# Output of a DFT surrogate for materials that may not exist

## monoclinic C2H7N3S (P21/c)
ML-r2SCAN+rVV10 results
hole effective mass mh*: 6 mₑ